Neural-network predictions for real and hypothetical materials.

* Gd5Hf2Ti5As4C4 [C2/m]: ML-r2SCAN DOS at EF with SOC 0.436 per eV per atom
* tetragonal K2Mg2GeSe4 [#111]: ML-r2SCAN ZPE 26.4 meV per atom
* monoclinic LaCu2GeSe4 [#8]: ML-r2SCAN reflectance at 650 nm 30.9 %
* trigonal TaMnGaC [#164]: ML-r2SCAN volume 12.9 Å3/atom
* triclinic C7H5KO5Se [#2]: ML-r²SCAN+rVV10 universal anisotropy index A^U 4.1
* triclinic Tl2SiSe3 [#2]: ML-r²SCAN+rVV10 and r²SCAN IR intensity of the most intense mode 392 km/mol
* rhombohedral Ni3C(11-23) on a tetragonal Sn(100) substrate: ML-r²SCAN+rVV10 contact potential difference 0.85 eV
* cubic Zr2MnIn [#225]: ML-r2SCAN reflectance at 633 nm 50.9 %